Machine-learning estimates, not calculations

C2/c MgGeO₃ (110) deposited on Immm LiC (011) | ML-predicted r²SCAN+rVV10 | W_sep: 0.74 J/m2